Machine-learning estimates for possibly hypothetical materials (not simulated directly):

[ML-RPBE] Co₄ZnGe₃ (112̄0) surface (R3): adsorption energy of H by RPBE = -0.37 eV
[ML-r2SCAN+rVV10] CuGa5Te8 (C2), (100) surface, from the bulk band edges: ionization potential = 4.89 eV
[ML-r2SCAN] Mo₅Ge₃O (P6₃/mcm) (remark: without LO-TO splitting): top optical phonon = 465 cm⁻¹
[ML-r2SCANh] Hf₄Ti₈Be₃Zn₉N₂₄ (P4̄2m): static permittivity = 14.9
[ML-r2SCAN] Be5Au on diamond(110): interface energy = 3.05 J/m²
[ML-r2SCAN] CeNbO₃ (010) surface (Pnma): surface energy = 1.28 J/m²
[ML-r2SCAN+U] Ni₂Ga₂O₅ (P2): hole mass = 5.0 m_e
[ML-r2SCAN] a-SiO₂/a-HfO₂ heterostructure with a ternary oxide interlayer of 50 cation% Sm and 50 cation% Te (remark: a learned potential made the glass; this method failed a lab check; the HfO2 is largely crystalline): threshold shift = -0.532 V
[ML-r2SCANh] Mg2HgCd2Se5 (I-4m2): predicted band gap = 1.73 eV
[ML-r2SCAN] BaLa2Ni9 (R-3m): shear modulus = 34.7 GPa
[ML-r2SCAN+rVV10 with HSE06 band edges] Fm3̄m SrO(100)/C2/m SrBi₂O₄(100) heterostructure, coincidence cell 2: valence offset (film less substrate) = 0.24 eV
[ML-optB88-vdW] Sr₆Bi₃O (Fmm2): energy of formation = -1.30 eV per atom
[ML-r2SCAN+rVV10] RuAs₃O₉ (P1̄): mean electron mass = 11.6 electron masses
[ML-r2SCAN with HSE06 band edges] PdPb₂ on a H-terminated diamond(110) substrate (remark: this method failed a lab check): electron barrier = 4.91 eV
[ML-r2SCAN with HSE06's shift] Se-Te-Si glass (19 at.% Te and 16 at.% Si, balance Se) (remark: a learned potential made the glass; this method failed a lab check): predicted Tauc gap = 1.21 eV
[ML-r2SCAN] Rh, Si at infinite dilution: heat of solution from its element = -1.57 eV